{"formula": "LuCu2Ni2Pd4Pt4", "sg": "I4/mmm", "case": "(001) surface", "xc": "ML-DFT (r2SCAN)", "surface energy [J/m2]": 1.63}
{"formula": "RhOs3S8", "sg": "R-3", "case": "(10-11) surface plane", "xc": "ML-DFT (r2SCAN)", "surface energy [J/m2]": 1.35}
{"formula": "CrNiP2", "sg": "P63/mmc", "case": "(10-12) surface plane", "xc": "ML-DFT (r2SCAN)", "surface energy [J/m2]": 1.34}
{"formula": "Na9U3Sn2S16", "sg": "Cmmm", "case": "(021) surface", "xc": "ML-DFT (r2SCAN)", "surface energy [J/m2]": 0.33}
{"formula": "ZnRuO4", "sg": "P2/c", "case": "(010) surface", "xc": "ML-DFT (r2SCAN)", "surface energy [J/m2]": 0.63}
{"formula": "PH4AsO2", "sg": "P21/c", "case": "(100) surface plane", "xc": "ML-r²SCAN+rVV10", "surface energy [J/m2]": 0.11}
{"formula": "Ag4In3Bi(SeO4)8", "sg": "C2/m", "case": "(101) surface plane", "xc": "ML-DFT (r2SCAN)", "surface energy [J/m2]": 0.34}
{"formula": "HfTiSeS", "sg": "P2", "case": "(001) surface plane", "xc": "ML-DFT (r2SCAN)", "surface energy [J/m2]": 1.37}
{"formula": "LaGe", "sg": "Cc", "case": "(110) surface plane", "xc": "ML-DFT (r2SCAN)", "surface energy [J/m2]": 0.87}
{"formula": "YMgCd", "sg": "P-62m", "case": "(11-21) surface", "xc": "ML-DFT (r2SCAN)", "surface energy [J/m2]": 1.04}
{"formula": "perovskite CaRuO3", "case": "(111) surface plane", "xc": "ML-DFT (r2SCAN)", "surface energy [J/m2]": 1.49}
{"formula": "RbMg2TaVN5", "sg": "R-3m", "case": "(0001) surface plane", "xc": "ML-DFT (r2SCAN)", "surface energy [J/m2]": 0.40}
{"formula": "Zn2Ga", "sg": "P63/mmc", "case": "(10-13) surface plane", "xc": "ML-DFT (r2SCAN)", "surface energy [J/m2]": 0.56}
{"formula": "ScTe2", "sg": "P-3m1", "case": "(0001) surface plane", "xc": "ML-rev-vdW-DF2", "surface energy [J/m2]": 0.17}
{"formula": "As12WO33", "sg": "C2", "case": "(110) surface plane", "xc": "ML-r²SCAN+rVV10", "surface energy [J/m2]": 0.85}
{"formula": "ScTaFe2", "sg": "Fm-3m", "case": "(110) surface plane", "xc": "ML-DFT (r2SCAN)", "surface energy [J/m2]": 2.22}